Estimates for ideal, clean interfaces

{"formula": "P6₃/mmc Sr(101̄1)/I4₁/amd Mo₂N(001) stack", "xc": "estimated r²SCAN+rVV10", "work of separation [J/m²]": 1.66}